Surrogate-model predictions

α-Al2O3 [R-3c], S on O's site next to interstitial Cr / ML-estimated HSE / binding energy of the complex (energy released on pairing) for neutral defects 0.47 eV